Estimated by a model fitted to DFT

estimated HSE06 gives substitutional Co on the C sublattice paired with Ti on the Si site in 4H-SiC a stabilization energy of the pair in Co_C(+2) + Ti_Si(0) → Co_C–Ti_Si(+2) of 0.89 eV.
ML-predicted HSE06 predicts that the Zr_Hf-Fe_i complex in HfO2 (space group Pca21) has a complex binding energy, Zr_Hf(0) + Fe_i(+1) → Zr_Hf–Fe_i(+1) of 0.01 eV.
estimated HSE06 predicts that a complex of F replacing an O atom and Ta on the Al site in theta-Al2O3 has a reaction energy gain for F_O(+1) + Ta_Al(0) → F_O–Ta_Al(+1) of 0.42 eV.
ML-predicted HSE06 gives Li on Al's site next to interstitial O in wurtzite AlN (space group P63mc) a stabilization energy of the pair in Li_Al(-2) + O_i(0) → Li_Al–O_i(-2) of 0.84 eV.